compound  symmetry  system  functional  remark  result
monoclinic PdTi$_2$Se$_6$  C2/m  -  ML-r2SCAN+rVV10  -  modulus of elasticity in shear 18.6 GPa
cubic Cd$_{26}$NaS$_{26}$Cl  F$\bar{4}$3m  -  ML-HSEsol  -  E$_{form}$ -0.77 eV per atom
Ca6AgZn  Cmc21  (110) surface  ML-DFT (r2SCAN)  -  vacuum work function 2.80 eV
glassy Ag$_{29}$Sb$_{14}$Se$_{57}$ (at.%)  -  -  ML-r2SCAN+rVV10  a learned potential made the glass  ΔE$_{form}$ -0.08 eV per atom